Estimates for ideal, clean interfaces

Task: estimate the ML-predicted r2SCAN+rVV10 result for a film of tetragonal Zr9S2(001) on cubic hafnium carbide (100).
Answer: ideal work of separation 2.69 J m-2

Task: estimate the ML-predicted r2SCAN+rVV10 result for a film of L12 ThRh3(111) on rhombohedral gallium oxide (0001) (remark: this method failed a lab check: work of separation).
Answer: ideal work of separation 2.15 J m-2

Task: estimate the ML-predicted r2SCAN+rVV10 result for a film of orthorhombic zinc orthostannate (010) [spinel (110)] on tetragonal cadmium tin arsenide (110).
Answer: ideal work of separation 1.58 J m-2

Task: estimate the ML-predicted r2SCAN+rVV10 result for a film of antiperovskite Ti3InN(100) on hexagonal KSnAs(10-10) (remark: this method failed a lab check: work of separation).
Answer: ideal work of separation 1.9 J m-2

Task: estimate the ML-predicted r2SCAN+rVV10 result for a vanadium(110)/zinc tungstate (010) (wolframite structure) stack (remark: this method failed a lab check: a work of adhesion's change between two substrates).
Answer: ideal work of separation 2.7 J m-2

Task: estimate the ML-predicted r2SCAN+rVV10 result for a film of orthorhombic BaPd(010) on fcc gold(100).
Answer: ideal work of separation 1.76 J m-2

Q: What does ML-predicted r2SCAN+rVV10 give for a film of monoclinic zirconium triselenide (001) on rhombohedral neodymium aluminate (10-14)?
A: The ideal work of separation is 0.54 J m-2.

Q: What does ML-predicted r2SCAN+rVV10 give for a film of cubic vanadium nitride (100) on hexagonal molybdenum monocarbide (11-20)?
A: The ideal work of separation is 3.39 J m-2.

Task: estimate the ML-predicted r2SCAN+rVV10 result for a film of fcc copper(111) on trigonal Ag2BaS2(0001) (remark: this method failed a lab check: work of separation).
Answer: ideal work of separation 1.36 J m-2

Q: What does ML-predicted r2SCAN+rVV10 give for a film of tetragonal pentamolybdenum trisilicide (100) on tetragonal tantalum tetratelluride (100)?
A: The ideal work of separation is 1.67 J m-2.

Q: What does ML-predicted r2SCAN+rVV10 give for a film of scheelite-type SrZnF4(001) on rhombohedral lanthanum aluminate (01-12)?
A: The ideal work of separation is 1.31 J m-2.

Q: What does ML-predicted r2SCAN+rVV10 give for a film of orthorhombic Fe3Al2Si4(001) on orthorhombic calcium bromide (100) (remark: this method failed a lab check: work of separation)?
A: The ideal work of separation is 0.54 J m-2.

Q: What does ML-predicted r2SCAN+rVV10 give for a film of cubic MgAg(110) on tetragonal palladium sulfide (101) (remark: this method failed a lab check: work of separation)?
A: The ideal work of separation is 1.99 J m-2.

Task: estimate the ML-predicted r2SCAN+rVV10 result for a film of cubic cesium chloride (110) on hexagonal InGaO3(0001).
Answer: ideal work of separation 0.42 J m-2

Q: What does ML-predicted r2SCAN+rVV10 give for a film of tetragonal Nb21S8(100) on PbFCl-type barium hydride bromide (001) (remark: this method failed a lab check: work of separation)?
A: The ideal work of separation is 0.61 J m-2.

Task: estimate the ML-predicted r2SCAN+rVV10 result for a film of monoclinic tantalum triselenide (001) on cubic TiIr3(111).
Answer: ideal work of separation 2.22 J m-2

Q: What does ML-predicted r2SCAN+rVV10 give for a film of cubic FeNi3(110) on cubic niobium monoxide (100)?
A: The ideal work of separation is 4.3 J m-2.

Q: What does ML-predicted r2SCAN+rVV10 give for Im-3m Cr(100) on Fd-3m LuRh2(100)?
A: The ideal work of separation is 4.05 J m-2.

Task: estimate the ML-predicted r2SCAN+rVV10 result for a film of orthorhombic V2MoO8(010) on α-GaGeTe(0001).
Answer: ideal work of separation 0.33 J m-2

Q: What does ML-predicted r2SCAN+rVV10 give for R-3c Zr3O(0001) on Fd-3m YPt2(111)?
A: The ideal work of separation is 4.66 J m-2.

Task: estimate the ML-predicted r2SCAN+rVV10 result for a film of cubic ZrRu(100) on tetragonal chromium dioxide (100).
Answer: ideal work of separation 4.41 J m-2

Task: estimate the ML-predicted r2SCAN+rVV10 result for Pnma LaAsTe(100) on P63mc GaN(10-10).
Answer: ideal work of separation 1.08 J m-2

Q: What does ML-predicted r2SCAN+rVV10 give for Pm-3m TlBr(110) on Pnma YScO3(100)?
A: The ideal work of separation is 0.94 J m-2.

Q: What does ML-predicted r2SCAN+rVV10 give for P63/mmc Ti3SiC2(0001) on Pmmn Cu3Al(100)?
A: The ideal work of separation is 4.14 J m-2.

Task: estimate the ML-predicted r2SCAN+rVV10 result for a film of tetragonal Zr2Ni(110) on rutile iridium oxide (101).
Answer: ideal work of separation 6.6 J m-2

Task: estimate the ML-predicted r2SCAN+rVV10 result for a film of hexagonal copper(II) sulfide (0001) on tetragonal dicobalt boride (101).
Answer: ideal work of separation 2.48 J m-2

Task: estimate the ML-predicted r2SCAN+rVV10 result for a film of β-W(100) on orthorhombic Ag2BaSnS4(001) (remark: this method failed a lab check: work of separation).
Answer: ideal work of separation 2.7 J m-2

Task: estimate the ML-predicted r2SCAN+rVV10 result for P63/mmc Tc(10-10) on P4mm BaTiO3(110) (remark: this method failed a lab check: work of separation).
Answer: ideal work of separation 1.63 J m-2

Q: What does ML-predicted r2SCAN+rVV10 give for a film of tetragonal TiAlN2(001) [rock salt (100)] on monoclinic arsenic telluride (100) (remark: this method failed a lab check: work of separation)?
A: The ideal work of separation is 0.84 J m-2.

Q: What does ML-predicted r2SCAN+rVV10 give for a film of tetragonal Mn2Au(110) on orthorhombic FeAl3Si2(110)?
A: The ideal work of separation is 2.68 J m-2.

Q: What does ML-predicted r2SCAN+rVV10 give for a film of orthorhombic PbBi2S4(001) on rhombohedral alumina(0001)?
A: The ideal work of separation is 0.86 J m-2.

Q: What does ML-predicted r2SCAN+rVV10 give for a film of cubic neodymium hexaboride (111) on hexagonal dihafnium sulfide (0001)?
A: The ideal work of separation is 3.39 J m-2.